Machine-learning estimates, not calculations

| formula | case | method | remark | result |
|---|---|---|---|---|
| gallium nitride | sodium atom occupying a gallium lattice site neighboring a phosphorus atom occupying a nitrogen lattice site (Na<sub>Ga</sub>–P<sub>N</sub>) | estimated HSE06 hybrid DFT | shallow levels aren't counted | (5+/4+) defect level above the top of the valence band 0.17 eV |
| C-type scandium oxide | titanium atom occupying a scandium lattice site neighboring a sodium interstitial defect (Ti<sub>Sc</sub>–Na<sub>i</sub>) | ML-estimated HSE06 hybrid DFT | shallow levels aren't counted | (+/0) defect level above the top of the valence band 4.56 eV |